| compound | space group | system | theory | remark | (+/0) donor level above the valence band [eV] |
|---|---|---|---|---|---|
| NaCuHgGeS4 | I-4 | Hg on Na's site | ML-r2SCAN with HSE06 band edges | further charges may be stable | 1.5 |
| BiMnAlO5 | Pbam | N incorporated on the O sublattice | ML-DFT-HSE06 | further charges may be stable | 0.3 |
| La2SiO5 | C2/c | Ag on O's site | ML-r2SCAN with HSE06 band edges | further charges may be stable | 3.9 |
| GaS | P63/mmc | As incorporated on the S sublattice | ML-DFT-HSE06 | further charges may be stable | 0.1 |
| ZnPdF6 | R-3 | Si incorporated on the Zn sublattice | ML-DFT-HSE06 | further charges may be stable | 2.6 |
| YZr3N5 | Cm | N on Zr's site | ML-DD-RSH-CAM | further charges may be stable | 1.2 |
| Hf2MoO7 | P21/c | As incorporated on the O sublattice | ML-r2SCAN with HSE06 band edges | further charges may be stable | 2.9 |
| Cs2Pt3Se4 | Fmmm | Se vacancy | ML-DFT-HSE06 | further charges may be stable | 0.1 |
| SrLaMgTaO6 | Pc | Fe incorporated on the Mg sublattice | ML-r2SCAN with HSE06 band edges | further charges may be stable | 3.5 |
| ZnP2 | P43212 | O on P's site | ML-r2SCAN with HSE06 band edges | further charges may be stable | 1.1 |
| Nd4Y4Cd30Te21S21 | Pmn21 | F incorporated on the S sublattice | ML-DFT-HSE06 | further charges may be stable; 4f levels left out | 1.6 |
| Os3Si4P3 | Im-3m | Sn on Si's site | ML-DFT-HSE06 | further charges may be stable | 0.1 |